ML-r2SCAN+rVV10 with HSE06 band edges predicts that 1L antimonene in contact with Sc(0001) (remark: this method failed a lab check) has an n-type SBH of 1.05 eV.

ML-r2SCAN+rVV10 with HSE06 band edges predicts that 1L HfSe2 in contact with TaS2 (remark: this method failed a lab check) has an n-type SBH of 1.14 eV.